Surrogate-model predictions

RbAu(110) covered by Cu₁₅Si₄(110); ML-estimated r²SCAN+rVV10 (remark: this method failed a lab check: work of separation); separation work 1.3 J/m²
R-3m NaN3(01-12) on Pnma GeS(100); ML-estimated r²SCAN+rVV10; separation work 0.26 J/m²